Machine-learning estimates, not calculations

Formula, Method, Remark, Result
I4/mmm TiAl₃(001)/P4/mmm TiAlN₂(001) [rock salt (100)] junction, ML-estimated r2SCAN+rVV10, -, work of interfacial separation 2.45 J/m2
Fm-3m Rh(100) on F-43m GaN(110), ML-estimated r2SCAN+rVV10, this method failed a lab check: work of separation, work of interfacial separation 2.9 J/m2
I4/mcm Ta₂B(001)/P6₃/mmc TaS₂(0001) junction, ML-estimated r2SCAN+rVV10, -, work of interfacial separation 2.77 J/m2
P6₃/mmc AuSn(101̄1)/P4/mmm BaNb₇O₉(001) junction, ML-estimated r2SCAN+rVV10, -, work of interfacial separation 1.04 J/m2
Pm3̄m ScPt₃(100)/Fd3̄m Co₃O₄(100) junction, ML-estimated r2SCAN+rVV10, this method failed a lab check: work of separation, work of interfacial separation 3.68 J/m2
I4/mmm Y2BiO2(103) on P63/mmc Co(10-10), ML-estimated r2SCAN+rVV10, -, work of interfacial separation 1.84 J/m2
Fm3̄m Rh(100)/I4̄2d AgGaTe₂(110) junction, ML-estimated r2SCAN+rVV10, this method failed a lab check: work of separation, work of interfacial separation 2.68 J/m2
Fm3̄m ThSe(100)/P4̄m2 HgCdTe₂(001) [zincblende (100)] junction, ML-estimated r2SCAN+rVV10, this method failed a lab check: work of separation, work of interfacial separation 0.99 J/m2
Ca(001) on top of scheelite-structured HfGeO₄(001), ML-estimated r2SCAN+rVV10, this method failed a lab check: a work of adhesion's change between two substrates, work of separation (WoS) 2.81 J/m2
P6₃/m Si₃N₄(0001)/R3̄m TlErS₂(0001) junction, ML-estimated r2SCAN+rVV10, -, work of interfacial separation 0.64 J/m2
P6₃/mmc BN(0001)/P4₂/mbc SeO₂(100) junction, ML-estimated r2SCAN+rVV10, -, work of interfacial separation 0.25 J/m2
Fm3̄m Yb(100)/Fd3̄m YPt₂(111) junction, ML-estimated r2SCAN+rVV10, -, work of interfacial separation 2.82 J/m2
Ta(110) on top of Mg-ended aluminium diboride-structured MgB₂(0001), ML-estimated r2SCAN+rVV10, "this method has passed no lab check, and failed one on pairs that react", work of separation (WoS) 3.07 J/m2
Fm-3m YH2(110) on Fm-3m CoSi2(110), ML-estimated r2SCAN+rVV10, -, work of interfacial separation 2.4 J/m2
Fm3̄m Co₂MnGe(100)/P4₂/mnm TiO₂(100) junction, ML-estimated r2SCAN+rVV10, this method failed a lab check: work of separation, work of interfacial separation 1.44 J/m2
P6₃/mmc Nb₂GaC(0001)/Fm3̄m Rh(110) junction, ML-estimated r2SCAN+rVV10, -, work of interfacial separation 6.01 J/m2
Sn(100) on CaF2(110) (fluorite structure), ML-estimated r2SCAN+rVV10, this method failed a lab check: a work of adhesion's change between two substrates, work of separation (WoS) 0.35 J/m2
Pm3̄n Nb₃Sn(110)/Pnma CaTiO₃(100) junction, ML-estimated r2SCAN+rVV10, this method failed a lab check: work of separation, work of interfacial separation 2.58 J/m2
Fm3̄m NiSi₂(110)/P2₁/c ZnAs₂(100) junction, ML-estimated r2SCAN+rVV10, this method failed a lab check: work of separation, work of interfacial separation 0.9 J/m2
R3̄m Y₂C(0001)/P6₃/mmc Os(101̄1) junction, ML-estimated r2SCAN+rVV10, -, work of interfacial separation 3.89 J/m2
F4̄3m InSb(111)A/R3̄m Sr₃P₂O₈(0001) junction, ML-estimated r2SCAN+rVV10, -, work of interfacial separation 0.52 J/m2
P6/mmm CoSn(0001)/I4̄2m V₃S(101) junction, ML-estimated r2SCAN+rVV10, -, work of interfacial separation 4.05 J/m2
Pm3̄m Cu₃Au(110)/P4₂/mnm MgH₂(110) junction, ML-estimated r2SCAN+rVV10, this method failed a lab check: work of separation, work of interfacial separation 1.45 J/m2
Fm3̄m Pt(111)/Pm3̄m BaMoO₃(111) junction, ML-estimated r2SCAN+rVV10, -, work of interfacial separation 4.04 J/m2